Al0.8Ga0.2O1.5/1L-MoSe2 / ML-r²SCAN with hybrid band edges (remark: a learned potential made the glass; this method failed a lab check) / CBO (Al0.8Ga0.2O1.5 relative to MoSe2): 1.14 eV
Sm2O3/Ge / ML-r²SCAN with hybrid band edges (remark: a learned potential made the glass; this method failed a lab check; 4f levels left out) / CBO (Sm2O3 relative to Ge): 2.30 eV
Lu0.6B0.4O1.5/1L-WS2 / ML-r²SCAN with hybrid band edges (remark: a learned potential made the glass; this method failed a lab check) / CBO (Lu0.6B0.4O1.5 relative to WS2): 2.79 eV
Hf2Tm2O7/GaN / ML-r²SCAN with hybrid band edges (remark: a learned potential made the glass; this method failed a lab check; 4f levels left out) / CBO (Hf2Tm2O7 relative to GaN): 1.74 eV